Sr2CuGeSi2 [Fmmm], (111) surface by ML-DFT (r2SCAN) -> vacuum work function 3.1 eV
SrIn2Ga [Amm2, #38] by ML-DFT (r2SCAN) -> predicted VBM–CBM gap 0.0 eV